tetragonal LaOF (100)/hexagonal MoTe2 (0001); ML-r²SCAN+rVV10 with HSE06 band edges; valence band lineup (film measured from the substrate): -1.00 eV
cubic BP (110)/rhombohedral KSmS2 (10-14); ML-r²SCAN+rVV10 with HSE06 band edges (remark: 4f levels left out); valence band lineup (film measured from the substrate): 0.83 eV
trigonal CaMg2As2 (0001)/cubic BaF2 (111); ML-r²SCAN+rVV10 with HSE06 band edges; valence band lineup (film measured from the substrate): 6.37 eV
hexagonal Al5C3N (0001)/cubic CdSe (100); ML-r²SCAN+rVV10 with HSE06 band edges; valence band lineup (film measured from the substrate): 0.25 eV
Pbam Pb3O4(100) on F-43m BAs(100); ML-r²SCAN+rVV10 with HSE06 band edges; valence band lineup (film measured from the substrate): -1.17 eV
Pnnm Bi2O2S(110) on Fd-3m C(111), fit 3; ML-r²SCAN+rVV10 with HSE06 band edges; valence band lineup (film measured from the substrate): 0.58 eV
rhombohedral BaTiO3 (11-20)/rhombohedral Ba3Nb2O8 (01-12); ML-r²SCAN+rVV10 with HSE06 band edges; valence band lineup (film measured from the substrate): 0.38 eV
orthorhombic ScAlN2 (100) [wurtzite (11-20)]/cubic AlAs (111)A; ML-r²SCAN+rVV10 with HSE06 band edges; valence band lineup (film measured from the substrate): -1.28 eV
I-42d AgAlTe2(101) on Pnma Sr3SiO(010); ML-r²SCAN+rVV10 with HSE06 band edges; valence band lineup (film measured from the substrate): -1.42 eV
monoclinic InTaO4 (11-1)/trigonal MgO2H2 (0001); ML-r²SCAN+rVV10 with HSE06 band edges; valence band lineup (film measured from the substrate): -0.96 eV
cubic MgS (100)/trigonal BaMg2P2 (0001); ML-r²SCAN+rVV10 with HSE06 band edges; valence band lineup (film measured from the substrate): -1.34 eV
monoclinic SrAl4O7 (110)/orthorhombic PdSe2 (001); ML-r²SCAN+rVV10 with HSE06 band edges; valence band lineup (film measured from the substrate): -1.90 eV
hexagonal BeO (11-20)/rhombohedral Ga7Te10 (01-12); ML-r²SCAN+rVV10 with HSE06 band edges; valence band lineup (film measured from the substrate): -3.81 eV
trigonal MgI2 (0001)/monoclinic ScAl3N4 (010) [wurtzite (11-20)]; ML-r²SCAN+rVV10 with HSE06 band edges; valence band lineup (film measured from the substrate): -0.84 eV
Fm-3m BaF2(111) on F-43m CdTe(100), fit 2; ML-r²SCAN+rVV10 with HSE06 band edges; valence band lineup (film measured from the substrate): -4.67 eV
rhombohedral TlBiS2 (10-14)/cubic GeTe (100); ML-r²SCAN+rVV10 with HSE06 band edges; valence band lineup (film measured from the substrate): -0.86 eV
tetragonal Zn3P2 (100)/cubic SrO (100); ML-r²SCAN+rVV10 with HSE06 band edges; valence band lineup (film measured from the substrate): 2.51 eV
trigonal Pr2O3 (0001)/monoclinic PbTi3O7 (001); ML-r²SCAN+rVV10 with HSE06 band edges (remark: 4f levels left out); valence band lineup (film measured from the substrate): -0.43 eV
orthorhombic K2Se3 (110)/rhombohedral InSe (0001); ML-r²SCAN+rVV10 with HSE06 band edges; valence band lineup (film measured from the substrate): 0.64 eV
orthorhombic SrBi2Ta2O9 (100)/cubic CdTe (100); ML-r²SCAN+rVV10 with HSE06 band edges; valence band lineup (film measured from the substrate): -2.64 eV
cubic La2Hf2O7 (110)/orthorhombic LaCrO3 (001); ML-r²SCAN+rVV10 with HSE06 band edges; valence band lineup (film measured from the substrate): -0.67 eV
P-3m1 Sm2O2Se(01-11) on R-3m NaHoS2(10-14), fit 2; ML-r²SCAN+rVV10 with HSE06 band edges (remark: 4f levels left out); valence band lineup (film measured from the substrate): 0.41 eV
rhombohedral BaTiO3 (11-20)/tetragonal ZrO2 (100); ML-r²SCAN+rVV10 with HSE06 band edges; valence band lineup (film measured from the substrate): 0.06 eV
tetragonal Ba3SiO5 (112)/cubic PbSe (100), coincidence cell 2; ML-r²SCAN+rVV10 with HSE06 band edges; valence band lineup (film measured from the substrate): -0.74 eV
R-3m Bi2Se3(0001) on Pnma BaCu2Se2(001); ML-r²SCAN+rVV10 with HSE06 band edges; valence band lineup (film measured from the substrate): -0.61 eV
cubic GeTe (111)/hexagonal MoSe2 (0001); ML-r²SCAN+rVV10 with HSE06 band edges; valence band lineup (film measured from the substrate): 0.95 eV
rhombohedral KLaTe2 (10-11)/cubic SrTiO3 (100); ML-r²SCAN+rVV10 with HSE06 band edges; valence band lineup (film measured from the substrate): 2.49 eV
cubic NaBr (110)/cubic RbMnF3 (100); ML-r²SCAN+rVV10 with HSE06 band edges; valence band lineup (film measured from the substrate): 0.11 eV
tetragonal Sr3Ti2O7 (001)/rhombohedral Sb2Te2Se (0001); ML-r²SCAN+rVV10 with HSE06 band edges; valence band lineup (film measured from the substrate): -0.53 eV
Fm-3m CaF2(111) on C2/c Ba2ZnO3(010), fit 2; ML-r²SCAN+rVV10 with HSE06 band edges; valence band lineup (film measured from the substrate): -5.81 eV
rock-salt MgO (100)/hexagonal InGaO3 (10-12); ML-r²SCAN+rVV10 with HSE06 band edges; valence band lineup (film measured from the substrate): 1.05 eV
orthorhombic Sr3GeO (010)/cubic BaSnO3 (110); ML-r²SCAN+rVV10 with HSE06 band edges; valence band lineup (film measured from the substrate): 3.40 eV